Output of a DFT surrogate.

amorphous SiO2/HfO2 with an oxide layer of 50% Gd and 50% Sm by ML-r2SCAN (remark: a learned potential made the glass; this method failed a lab check; the HfO2 is largely crystalline) -> Vt shift -0.475 V
a-SiO2/a-HfO2 (oxide layer: 75% Dy + 25% Ti) by ML-r2SCAN (remark: a learned potential made the glass; this method failed a lab check; the HfO2 is largely crystalline) -> Vt shift -0.279 V
a-SiO2/a-HfO2 (oxide layer: 75% Tc + 25% La) by ML-r2SCAN (remark: a learned potential made the glass; this method failed a lab check; the HfO2 is largely crystalline) -> Vt shift -0.355 V
a-SiO2/a-HfO2 (oxide layer: 75% Ba + 25% Sn) by ML-r2SCAN (remark: a learned potential made the glass; this method failed a lab check; the HfO2 is largely crystalline) -> Vt shift -1.099 V
amorphous SiO2/HfO2 with an oxide layer of 75% Sn and 25% Sm by ML-r2SCAN (remark: a learned potential made the glass; this method failed a lab check; the HfO2 is largely crystalline) -> Vt shift -0.137 V
a-SiO2/a-HfO2 (oxide layer: 75% Ge + 25% Nd) by ML-r2SCAN (remark: a learned potential made the glass; this method failed a lab check; the HfO2 is largely crystalline) -> Vt shift -0.201 V
(B,Li)Ox-inserted amorphous SiO2/HfO2 at a cation dose of 3.6×10¹⁴ cm⁻² (50% B, 50% Li) by ML-r2SCAN (remark: a learned potential made the glass; this method failed a lab check; the HfO2 is largely crystalline) -> Vt shift -0.714 V
(B,V)Ox-inserted amorphous SiO2/HfO2 at a cation dose of 10.9×10¹⁴ cm⁻² (50% B, 50% V) by ML-r2SCAN (remark: a learned potential made the glass; this method failed a lab check; the HfO2 is largely crystalline) -> Vt shift -0.195 V
amorphous SiO2/HfO2 with an oxide layer of 75% Ho and 25% Be by ML-r2SCAN (remark: a learned potential made the glass; this method failed a lab check; the HfO2 is largely crystalline) -> Vt shift -0.279 V
a-SiO2/a-HfO2 (oxide layer: 75% Gd + 25% Eu) by ML-r2SCAN (remark: a learned potential made the glass; this method failed a lab check; the HfO2 is largely crystalline) -> Vt shift -0.451 V
a-SiO2/a-HfO2 (oxide layer: 75% Sm + 25% Sc) by ML-r2SCAN (remark: a learned potential made the glass; this method failed a lab check; the HfO2 is largely crystalline) -> Vt shift -0.424 V
a-SiO2/a-HfO2 (oxide layer: 75% Bi + 25% Pm) by ML-r2SCAN (remark: a learned potential made the glass; this method failed a lab check; the HfO2 is largely crystalline) -> Vt shift -0.682 V
amorphous SiO2/HfO2 with an oxide layer of 50% Mo and 50% Mg by ML-r2SCAN (remark: a learned potential made the glass; this method failed a lab check; the HfO2 is largely crystalline) -> Vt shift -0.240 V
amorphous SiO2/HfO2 with an oxide layer of 75% Mo and 25% Zr by ML-r2SCAN (remark: a learned potential made the glass; this method failed a lab check; the HfO2 is largely crystalline) -> Vt shift -0.212 V
a-SiO2/a-HfO2 (oxide layer: 75% Ba + 25% Sr) by ML-r2SCAN (remark: a learned potential made the glass; this method failed a lab check; the HfO2 is largely crystalline) -> Vt shift -1.325 V
a-SiO2/a-HfO2 (oxide layer: 75% Sn + 25% W) by ML-r2SCAN (remark: a learned potential made the glass; this method failed a lab check; the HfO2 is largely crystalline) -> Vt shift -0.129 V
a-SiO2/a-HfO2 (oxide layer: 50% La + 50% Zr) by ML-r2SCAN (remark: a learned potential made the glass; this method failed a lab check; the HfO2 is largely crystalline) -> Vt shift -0.400 V
amorphous SiO2/HfO2 with an oxide layer of 75% Bi and 25% Ge by ML-r2SCAN (remark: a learned potential made the glass; this method failed a lab check; the HfO2 is largely crystalline) -> Vt shift -0.615 V
a-SiO2/a-HfO2 (oxide layer: 75% Th + 25% Ta) by ML-r2SCAN (remark: a learned potential made the glass; this method failed a lab check; the HfO2 is largely crystalline) -> Vt shift -0.331 V
a-SiO2/a-HfO2 (oxide layer: 75% Tc + 25% Ge) by ML-r2SCAN (remark: a learned potential made the glass; this method failed a lab check; the HfO2 is largely crystalline) -> Vt shift -0.160 V
amorphous SiO2/HfO2 with an oxide layer of 75% Nb and 25% Pr by ML-r2SCAN (remark: a learned potential made the glass; this method failed a lab check; the HfO2 is largely crystalline) -> Vt shift -0.256 V
amorphous SiO2/HfO2 with an oxide layer of 75% Dy and 25% Rb by ML-r2SCAN (remark: a learned potential made the glass; this method failed a lab check; the HfO2 is largely crystalline) -> Vt shift -0.798 V
a-SiO2/a-HfO2 (oxide layer: 50% Ge + 50% Pr) by ML-r2SCAN (remark: a learned potential made the glass; this method failed a lab check; the HfO2 is largely crystalline) -> Vt shift -0.338 V
a-SiO2/a-HfO2 (P oxide layer, 10.9×10¹⁴ cations cm⁻²) by ML-r2SCAN (remark: a learned potential made the glass; this method failed a lab check; the HfO2 is largely crystalline) -> Vt shift -0.478 V
a-SiO2/a-HfO2 (oxide layer: 50% Rb + 50% Ta) by ML-r2SCAN (remark: a learned potential made the glass; this method failed a lab check; the HfO2 is largely crystalline) -> Vt shift -1.183 V
(Pm,Sm)Ox-inserted amorphous SiO2/HfO2 at a cation dose of 10.9×10¹⁴ cm⁻² (50% Pm, 50% Sm) by ML-r2SCAN (remark: a learned potential made the glass; this method failed a lab check; the HfO2 is largely crystalline) -> Vt shift -0.530 V
amorphous SiO2/HfO2 with an oxide layer of 75% Ge and 25% C by ML-r2SCAN (remark: a learned potential made the glass; this method failed a lab check; the HfO2 is largely crystalline) -> Vt shift -0.186 V
a-SiO2/a-HfO2 (oxide layer: 50% Mg + 50% Sm) by ML-r2SCAN (remark: a learned potential made the glass; this method failed a lab check; the HfO2 is largely crystalline) -> Vt shift -0.430 V
amorphous SiO2/HfO2 with an oxide layer of 50% Be and 50% Ge by ML-r2SCAN (remark: a learned potential made the glass; this method failed a lab check; the HfO2 is largely crystalline) -> Vt shift 0.089 V
(Al,Ho)Ox-inserted amorphous SiO2/HfO2 at a cation dose of 10.9×10¹⁴ cm⁻² (50% Al, 50% Ho) by ML-r2SCAN (remark: a learned potential made the glass; this method failed a lab check; the HfO2 is largely crystalline) -> Vt shift -0.152 V
amorphous SiO2/HfO2 with an oxide layer of 75% Pa and 25% Tc by ML-r2SCAN (remark: a learned potential made the glass; this method failed a lab check; the HfO2 is largely crystalline) -> Vt shift -0.331 V